These calculated values have been blurred a little, so none is exact.

The approximate r²SCAN (VASP, relaxed) value of the segregation energy from the bulk for Si-site P at the junction of amorphous Zr0.50Si0.50 with Si (sample no. 2, layer 2, site no. 2, local environment: 1 Zr, 4 Si) is -0.49 eV.
The table lists the approximate r²SCAN transition level above valence band (-1/-3) for Li on Ga's site next to Li on Ga's site in wurtzite GaN (P63mc) (remark: the host may rearrange around Li_Ga–Li_Ga(-1)) as about 1.1 eV.
This section concerns Cr hopping between interstitial positions in BN (boron nitride) (F-43m, zinc-blende, q=0) (remark: At the highest saddle the closed shell isn't the lowest electronic state), whose migration barrier (in all three dimensions) in approximate r²SCAN is about 4.2 eV.
With approximate HSE06, the metastable transition level below conduction band (+1/0) for a vacancy–Si defect pair (Va_{As}–Si_{As}) in zinc-blende gallium arsenide is 1.70 eV.
The approximate r²SCAN (Ansatz, on a learned potential's structure, mesh ang: 32) data give the segregation energy per defect for the O-decorated (10-12) grain boundary of Ru (interstitial site no. 1) as -1.75 eV.
At the approximate r²SCAN+rVV10 level, the work of separation for trigonal Te(10-10) on hexagonal AlN(10-10) is 1.14 J/m².
Next is a Ca–B defect pair (Ca_{Al}–B_{Al}) in 2H-aluminum nitride, where approximate HSE06 puts the binding energy (positive if they attract) (between neutral defects) at about 0.5 eV.
Approximate HSE06+SOC puts the electron barrier from the first layer into the second for the ZnS1−xSex (x = 0.875)/ZnxMg1−xS (x = 0.3125) heterojunction grown on GaAs(001) at about 0.33 eV.
In the approximate r²SCAN description of Ar hopping between interstitial positions in La2O3 (lanthanum oxide) (P-3m1, hexagonal, q=0), the upper bound on the migration barrier (in all three dimensions) is 2.17 eV.
The approximate r²SCAN prediction for the upper bound on the migration barrier (within the (0 1 0) plane) of Cr hopping between interstitial positions in ordered Hf0.5Zr0.5O2 (Pc, ordered ferroelectric, q=0, unpaired electrons: 2) (remark: If the spin changes on the way, to 4 unpaired electrons, the barrier in r2SCAN could be as low as 1.94 eV; If the spin changes on the way, to 4 unpaired electrons, the barrier in HSE06 could be as low as 1.79 eV) is about 2.36 eV.
The predicted migration barrier (in all three dimensions) for Zr hopping between interstitial positions in MgO (magnesium oxide) (Fm-3m, rock-salt, q=+2, unpaired electrons: 2) (remark: In r2SCAN a form with the displaced host atom further from the guest, or the host further rearranged, lies up to 0.6 eV below the lowest compact form; If the spin changes on the way, to 0 unpaired electrons, the barrier in r2SCAN could be as low as 0.55 eV; If the spin changes on the way, to 0 unpaired electrons, the barrier in HSE06 could be as low as 0.45 eV), using approximate r²SCAN, is 1.2 eV.
We report the approximate HSE06 migration barrier (along [0 0 1]) for P migration by the interstitial mechanism in HfO2 (Pca21, polar orthorhombic, charge +5) as about 1.69 eV.
The binding energy (positive if they attract) (between neutral defects) that approximate HSE06 assigns to Mg on Ga's site next to Mg on Ga's site in wurtzite GaN (P63mc) is about 0.63 eV.
The approximate r²SCAN number for the transition level above valence band (+2/0) of a S–O defect pair (S_{N}–O_{N}) in α-gallium nitride is about 2.20 eV.
System: a Si–Cl defect pair (Si_{Zn}–Cl_{O}) in wurtzite zinc oxide; functional: approximate HSE06; binding energy (positive if they attract) (between neutral defects): about -1.24 eV.
